Machine-learning estimates, not calculations

| compound | case | functional | E$_b$ for Pd$_{\mathrm{Si}}$ (q = 0) + Na$_{\mathrm{i}}$ (q = +1) -> (Pd$_{\mathrm{Si}}$–Na$_{\mathrm{i}}$) (q = +1) (energy released on pairing) [eV] |
|---|---|---|---|
| Si (elemental silicon) | substitutional palladium neighboring an interstitial sodium atom | surrogate DFT-HSE06 | 0.24 |